Estimated by a model fitted to DFT

Crystal; Functional; Remark; Work of separation W_sep [J/m^2]
NbP(103) (I4₁md)/FePd(001) (P4/mmm); ML-r2SCAN+rVV10; -; 4.1
P6/mmm TiB2(0001) on R-3m CuRhO2(11-20); ML-r2SCAN+rVV10; this method failed a lab check: work of separation; 5.9